Estimates, from a fitted model

# ML-estimated formation enthalpy [eV/atom]; ML-estimated volume per atom [Å³]
hexagonal Hf$_{0.276}$U$_{0.644}$S (P$\bar{6}$m2) | -1.7 20.3
ThCdO$_3$ | -2.9 14.81
Au$_4$Th | -0.51 19.86
Th5Pb3 | -0.49 30.7
PuGa | -0.60 22.5
AmErP$_2$ | -1.6 22.8
Am$_2$NCl$_3$ | -2.2 22.2
Cd$_2$U$_3$Se$_4$S$_{19}$ | -0.70 24.8
Np2Bi | -0.28 28.1
AmN3O9 | -1.0 13.42
UPo | -0.67 30.7
RaAgF3 | -2.8 18.02
ThAsBr | -1.7 27.9
Th$_2$Te$_5$ | -1.2 30.8
U$_3$Y$_7$ | 0.02 30.3
IrThSm$_6$O$_{13}$ | -3.4 14.35
CuUO$_4$ | -2.5 12.98
U$_3$CeNa$_6$OF$_{25}$ | -3.5 14.33
PuCaO$_3$ | -3.5 14.34
NpSi$_3$ | -0.40 16.69
Ta$_5$Pu$_2$Si$_9$ | -0.58 16.57
UBr2O2 | -2.4 23.7
Rh$_2$UGd$_2$O$_9$ | -2.7 12.60
Y2.8Th0.2Fe5O12 | -2.6 11.95
PaYbS$_4$ | -2.0 21.9
AmBr$_3$ | -2.0 29.6
Pa$_3$ZnI$_{17}$ | -1.0 42.6